Machine-learning estimates, not calculations

Q: What does surrogate HSE06 give for the nearest-neighbour configuration of Na at an interstitial site and substitutional W on the Ti site in rutile TiO2?
A: The binding energy for W_Ti(+1) + Na_i(+1) → W_Ti–Na_i(+2) is 0 eV.